According to ML-hybrid DFT (HSE06), the (113) face of C15H14N2O3 (P-1) (from the bulk band edges) has a valence band maximum below the vacuum level of 5.95 eV.